Estimates for ideal, clean interfaces

estimated r2SCAN+rVV10 run on Pb(110)/Ca₂PI(0001) (remark: this method failed a lab check: work of separation) finished: work of separation = 0.22 J/m²
estimated r2SCAN+rVV10 run on OsP₂(010)/ZrS₃(001) finished: work of separation = 0.45 J/m²